Compound  Theory  Remark  Energy of formation ΔEf [eV atom⁻¹]
amorphous Y0.43Al0.25Hf0.26Ti0.06O1.66  ML-r2SCAN+rVV10  a learned potential made the glass  -3.66
amorphous La0.57Al0.43O1.5  ML-r2SCAN+rVV10  a learned potential made the glass  -3.53